formula & symmetry & method & fractional change in magnetic moment per fractional change in volume \\
\hline
Cu3Ag & P4/mmm & ML-DFT (r2SCAN) & 1.26 \\
NiV4Rh5 & P4/mmm & ML-DFT (r2SCAN) & 4.89 \\
CaNiSb2 & P4/nmm & ML-DFT (r2SCAN) & 2.84 \\
monoclinic V$_{2}$Au & C2/m & ML-DFT (r2SCAN) & 4.47 \\
tetragonal MnZrCoCu & I4/mmm & ML-DFT (r2SCAN) & 0.78 \\
monoclinic CaCuF$_{5}$ & C2/m & ML-DFT (r2SCAN) & -0.01 \\
triclinic NaMn(SO$_{4}$)$_{2}$ & P$\bar{1}$ & ML-DFT (r2SCAN) & 0.08 \\
K7Ba5Cu7O12 & P-1 & ML-r2SCAN+U & 0.04 \\
cubic Cr$_{3}$C & Pm$\bar{3}$m & ML-DFT (r2SCAN) & 6.16 \\
monoclinic La$_{4}$Mo$_{9}$Pd$_{9}$Pt$_{2}$ & C2/m & ML-DFT (r2SCAN) & 5.34 \\
trigonal Co$_{2}$In & P$\bar{3}$m1 & ML-DFT (r2SCAN) & 0.62 \\
cubic Eu$_{3}$Tl$_{3}$V$_{6}$Se$_{13}$S$_{12}$ & Pm$\bar{3}$m & ML-DFT (r2SCAN) & 0.06 \\